A fitted model's guesses (not calculations):

amorphous Al0.77Si0.16Y0.07O0.891N0.459 / ML-r2SCAN with HSE06's shift (remark: a learned potential made the glass; this method failed a lab check) / estimated Tauc gap 4.79 eV
amorphous 93.6HfO2–6.4K2O (mol%) / ML-r2SCAN with HSE06's shift (remark: a learned potential made the glass; this method failed a lab check) / estimated Tauc gap 5.49 eV
amorphous Ga11Te76Se13 / ML-r2SCAN with HSE06's shift (remark: a learned potential made the glass; this method failed a lab check) / estimated Tauc gap 0.61 eV
amorphous 56.8Ta2O5–12.7La2O3–18.6SiO2–11.9TiO2 (mol%) / ML-r2SCAN with HSE06's shift (remark: a learned potential made the glass; this method failed a lab check) / estimated Tauc gap 4.66 eV